A cesium dopant on a silver site in AgBi4F13 (#82) was studied in ML-hybrid DFT (HSE06) (remark: further charges may be stable), where its (+1/0) donor level above the valence band equals 1.62 eV. Strontium on the magnesium site in SrMg2As2 (#164) was studied in ML-r²SCAN with HSE06 band edges (remark: further charges may be stable), where its (+1/0) donor level above the valence band equals 0.01 eV. An oxygen-site vacancy in MgHf2O5 (#63) was studied in ML-hybrid DFT (HSE06) (remark: further charges may be stable), where its (+1/0) donor level above the valence band equals 4.38 eV. Within ML-DD-RSH-CAM, an aluminum dopant on a beryllium site in stannite Cu2BeSnS4 (remark: further charges may be stable) is found to have a (+1/0) donor level above the valence band of 1.53 eV.